Machine-learning estimates, not calculations

4H-SiC (P63mc), substitutional Zn on the Si site with the N_C substitutional defect as its nearest neighbour | surrogate HSE06 (remark: shallow levels aren't counted) | transition level above valence band (0/-1) 0.53 eV
wurtzite AlN, nearest-neighbor pair of In in place of one Al atom and substitutional Hf on the Al sublattice | ML-estimated HSE06 | binding energy at E_F = mid-gap -0.02 eV